# Output of a DFT surrogate for known or invented materials (not simulated directly)

(10-14) LaTe2Tl surface in R-3m, from the bulk band edges by ML-hybrid DFT (HSE06) → ionization energy 4.26 eV
(100) Ba3HN3Si surface in Cmce, from the bulk band edges by ML-hybrid DFT (HSE06) → ionization energy 2.23 eV